Output of a DFT surrogate for possibly hypothetical materials (not calculations).

## K2CaThTe4 (space group P2/m)
ML-r2SCAN with spin–orbit coupling results
linear spin-splitting coefficient for holes: 0.000 eV Å

## triclinic SrSnS₂ (space group P1)
ML-r2SCAN with spin–orbit coupling results
linear spin-splitting coefficient for holes: 0.351 eV Å

## Cs6Sc2Hg3Br9Cl13 (space group P-1)
ML-r2SCAN with spin–orbit coupling results
linear spin-splitting coefficient for holes: 0.000 eV Å

## monoclinic LiSnZnO₃ (space group C2/c)
ML-r2SCAN with spin–orbit coupling results
linear spin-splitting coefficient for holes: 0.000 eV Å